Output of a DFT surrogate for known or invented materials

crystal; functional; remark; work of separation [J/m²]
Rh(001) coating on La₂SiO₅(100); ML-r2SCAN+rVV10; this method failed a lab check; 1.40